Machine-learning estimates, not calculations

According to surrogate r2SCAN+rVV10, a film of cubic NdZn (100) on hexagonal manganese arsenide (10-10) has a work per unit area to separate the interface into two free surfaces of 2.43 J/m^2.